Machine-learning estimates, not calculations

ML-predicted r2SCAN+rVV10 predicts that rhombohedral AgInO2(01-12) on top of tetragonal Bi2MgO6(110) has a work of separation per unit area of 1.7 J m-2.

ML-predicted r2SCAN+rVV10 predicts that orthorhombic ZrSi(111) on top of orthorhombic PtO2(010) (remark: this method failed a lab check: work of separation) has a work of separation per unit area of 4.1 J m-2.

ML-predicted r2SCAN+rVV10 gives rhombohedral PdCoO2(01-12) on top of cubic NbIr3(110) a work of separation per unit area of 3.2 J m-2.

ML-predicted r2SCAN+rVV10 gives Y(0001)/TiAl-ended antiperovskite-type Ti3AlC(111) (remark: this method has passed no lab check, and failed one on pairs that react) an interface separation energy of 2.8 J m-2.

ML-predicted r2SCAN+rVV10 gives P213 RhSi(110) on R-3 CaSnO3(10-14) (remark: this method failed a lab check: work of separation) a work of separation per unit area of 1.6 J m-2.

ML-predicted r2SCAN+rVV10 predicts that hexagonal TaB2(10-11) on top of cubic La(111) has a work of separation per unit area of 3 J m-2.

ML-predicted r2SCAN+rVV10 predicts that cubic SrSe(100) on top of monoclinic LaNbO4(22-1) has a work of separation per unit area of 0.7 J m-2.

ML-predicted r2SCAN+rVV10 predicts that hexagonal Lu(0001) on top of orthorhombic YGe3(001) has a work of separation per unit area of 2.7 J m-2.